Properties predicted by machine learning for known or invented materials.

- SiGeB₄O₁₀ in P2₁: ML-HSE06 hybrid DFT predicted band gap 7.14 eV
- amorphous La₀.₆₅Al₀.₁₉Si₀.₁₆O₁.₅₈: ML-HSE06 hybrid DFT (remark: a learned potential made the glass) predicted gap with tail states 5.23 eV
- amorphous S₀.₃₃Se₀.₃₁Te₀.₂₃Al₀.₁₃: an ML model of a learned potential density 3.98 g/cm³
- Fr₂CrAs₂ in Ibam: ML-r2SCAN+rVV10 plasma frequency 1.62 eV
- Ta₄NiB in P4/mcc: ML-r2SCAN meta-GGA plasma frequency 2.94 eV
- Ag(100)/monolayer ZrS₂ contact: ML-r2SCAN+rVV10 unrelaxed work of separation 0.88 J/m²
- TiAl₂ in P6₂22, (112̄1) slab: ML-r2SCAN meta-GGA surface energy 1.67 J/m2
- K₂CuP₂ in Cmcm: ML-r2SCAN meta-GGA hole mass 1.09 m_e
- K₅Au₂Al₆ in R3̄m, (0001) slab: ML-r2SCAN+rVV10 work function 2.15 eV
- amorphous Ge20Ga12S58Se10: ML-HSE06 hybrid DFT (remark: a learned potential made the glass) predicted gap without tail states 2.69 eV
- CrSe3 in P1: ML-r2SCAN+rVV10 hole mass 2.12 m_e
- amorphous Te₀.₆₉Si₀.₁₈Ge₀.₀₇Ga₀.₀₆: ML-r2SCAN+D3 (remark: a learned potential made the glass) formation energy 0.00 eV/atom
- AlSb/GaAs₁₋ₓSbₓ (x = 0.1875) heterojunction (substrate: GaAs₀.₀₆₂₅Sb₀.₉₃₇₅(001)): ML-HSE06 with spin–orbit coupling (remark: this method failed a lab check) electron barrier from the first layer into the second -1.07 eV
- GeSi₈As₇ in P2/m, (120) slab: ML-r2SCAN meta-GGA ionization potential 5.32 eV
- Sr2DyNbO6 in P21/c, Zr on Dy's site: ML-r2SCAN with HSE06 band edges (remark: further charges may be stable; 4f levels left out) transition level above valence band (+1/0) 4.41 eV
- amorphous Si80Mo20 oxynitride with 39% N: ML-r2SCAN meta-GGA (remark: a learned potential made the glass) static dielectric constant 7.8
- NiZnCo₂ in P4/mmm: ML-r2SCAN meta-GGA plasma frequency 6.37 eV
- amorphous Mg₀.₅₆Hf₀.₄₄O₁.₄₄: ML-r2SCAN meta-GGA (remark: a learned potential made the glass) static dielectric constant 15.1
- gallium in Pm3̄n, isolated In solute atom: ML-r2SCAN meta-GGA heat of solution from its element 0.48 eV
- HfGe4Ga in F-43m: ML-r2SCAN meta-GGA formation energy 0.03 eV/atom
- Ge₁₁H₁₆N₂O₄S in P2₁: ML-HSE06 hybrid DFT predicted band gap 3.44 eV
- Li₄SiSn₆Ge₄C in P2₁: ML-r2SCAN meta-GGA formation energy -0.11 eV/atom
- TlTiF5 in P21/c: ML-r2SCAN meta-GGA shear modulus 12.2 GPa
- Bi₂As₂S₆ in Pc, at a temperature of 300 K: ML-r2SCAN+rVV10 isotopically pure lattice thermal conductivity 0.84 W/(m K)
- TiNiSi-type NbOsSi: ML-r2SCAN meta-GGA resistivity at 300 K 89 μΩ cm
- amorphous Ag50In24W17Ga9 oxide: ML-r2SCAN meta-GGA (remark: a learned potential made the glass) static dielectric constant 16.8
- MgAg₃Sn₂Au in P3̄1m: ML-r2SCAN+rVV10 shear modulus 17.5 GPa
- PdS in P42/mmc: ML-r2SCAN meta-GGA mean linear thermal expansion at 300 K 4.7 ppm/K
- ScIn3 on diamond(001): ML-r2SCAN meta-GGA interface energy 3.76 J/m²
- La₄GeS₃ in R3̄m: ML-HSE06 hybrid DFT predicted band gap 0.00 eV
- Rh₉Ir in R3̄m: ML-r2SCAN meta-GGA shear modulus 171 GPa
- palladium in Fm3̄m, isolated Co solute atom: ML-r2SCAN meta-GGA heat of solution from its element -0.13 eV